ML estimates for materials that may not exist.

Formula & Symmetry & Functional & Formation energy [eV per atom] \\
\hline
dysprosium zirconium sulfide (Dy$_{2}$ZrS$_{5}$) & Pnma, no. 62 & ML-r2SCAN & -2.21 \\
nickel manganese selenide (NiMnSe$_{4}$) & C2/m, no. 12 & ML-r²SCAN+rVV10 & -0.47 \\
Sn$_{2}$Al$_{3}$ intermetallic & P6$_{3}$/mmc, no. 194 & ML-r2SCAN & 0.19 \\
LaPt$_{9}$Bi$_{2}$ intermetallic & R$\bar{3}$m, no. 166 & ML-r2SCAN & -0.42 \\
CaHfAsO$_{6}$ & P$\bar{3}$1c, no. 163 & ML-r2SCAN & -2.47 \\
lithium nitrate & P3$_{1}$, no. 144 & ML-r2SCAN & -0.97 \\
Ta$_{8}$Mg$_{2}$Al intermetallic & Cmmm, no. 65 & ML-r2SCAN & 0.04 \\
CaAgAsS$_{3}$ & C2, no. 5 & ML-r²SCAN+rVV10 & -0.89 \\
yttrium lanthanum sulfide (Y$_{3}$LaS$_{6}$) & Ia$\bar{3}$, no. 206 & ML-r²SCAN+rVV10 & -2.44 \\
KSc(RuO$_{3}$)$_{2}$ & R$\bar{3}$, no. 148 & ML-r2SCAN & -1.90 \\
ZnSnP$_{4}$O$_{12}$ & C2/c, no. 15 & ML-r2SCAN & -2.13 \\
Co$_{3}$Ge$_{4}$Si$_{3}$ & Im$\bar{3}$m, no. 229 & ML-r2SCAN & -0.02 \\
Ca$_{2}$Sn$_{2}$Pt intermetallic & I4/mcm, no. 140 & ML-r2SCAN & -0.84 \\
indium gallium antimonide (In$_{2}$GaSb$_{3}$) & I$\bar{4}$m2, no. 119 & ML-r²SCAN+rVV10 & -0.18 \\
barium gallium hydride (BaGaH$_{5}$) & Pmn2$_{1}$, no. 31 & ML-r2SCAN & -0.34 \\
Mg$_{3}$NbSn$_{3}$Ru$_{2}$N$_{4}$ & P3m1, no. 156 & ML-r2SCAN & -0.53 \\
Al$_{2}$MnGa intermetallic & F$\bar{4}$3m, no. 216 & ML-r2SCAN & -0.07 \\
ScCd3Te2 & Pmm2 & ML-r2SCAN & -0.51 \\
LaCu$_{2}$ intermetallic & P6/mmm, no. 191 & ML-r2SCAN & -0.18 \\
Y$_{5}$Al intermetallic & Cmmm, no. 65 & ML-r2SCAN & -0.09 \\
Hf$_{2}$TiB$_{3}$Rh$_{9}$ & Pm$\bar{3}$m, no. 221 & ML-r2SCAN & -0.79 \\
Hf$_{2}$Zr$_{3}$MnCu$_{4}$Pd$_{18}$ & P4/mmm, no. 123 & ML-r2SCAN & -0.64 \\
Bi$_{7}$ScGe$_{8}$Te$_{20}$ & P3m1, no. 156 & ML-HSE06+D3 & -0.23 \\
Rh4Zn2InGa & P4/mmm & ML-r2SCAN & -0.56 \\
LuGe$_{2}$In$_{9}$ & P6/mmm, no. 191 & ML-r2SCAN & -0.02 \\
Sc$_{3}$Al$_{2}$Hf$_{2}$ intermetallic & Cmmm, no. 65 & ML-r2SCAN & -0.23 \\
HfMgAl4 & Amm2 & ML-r2SCAN & -0.23 \\
sodium lithium beryllium oxide (Na$_{6}$Li$_{4}$BeO$_{7}$) & P6$_{3}$mc, no. 186 & ML-HSE06 & -1.53 \\
VSb$_{3}$O$_{6}$(SeO$_{4}$)$_{4}$ & P1, no. 1 & ML-r²SCAN+rVV10 & -1.13 \\
RbSnPS$_{4}$ & P$\bar{1}$, no. 2 & ML-r2SCAN & -0.74 \\
barium indium selenide (Ba$_{2}$InSe$_{4}$) & P2$_{1}$/m, no. 11 & ML-r²SCAN+rVV10 & -1.62 \\
MnLuBi intermetallic & P4/nmm, no. 129 & ML-r2SCAN & -0.42 \\